{"formula": "Ba6In3Mo4O42V9", "sg": "P1, triclinic", "xc": "ML-r2SCAN+U+rVV10", "shear modulus μ [GPa]": 27.8}
{"formula": "Pd6Sb2Si", "sg": "P-62m, hexagonal", "xc": "ML-DFT (r2SCAN)", "shear modulus μ [GPa]": 32.9}
{"formula": "Ag4O4S", "sg": "I-42m, tetragonal", "xc": "ML-DFT (r2SCAN)", "shear modulus μ [GPa]": 12.8}
{"formula": "strontium magnesium silicide (SrMgSi2)", "sg": "P4mm, tetragonal", "xc": "ML-DFT (r2SCAN)", "shear modulus μ [GPa]": 38.0}